* Ti5Si3(0001) (P6_3/mcm) on top of AlAs(100) (F-43m), fit 2: ML-r2SCAN+rVV10 with HSE06 band edges (remark: this method failed a lab check) electron barrier 0.80 eV
* P-62m TaN(11-20) on Amm2 KNbO3(100): ML-r2SCAN+rVV10 with HSE06 band edges (remark: this method failed a lab check) electron barrier 0.33 eV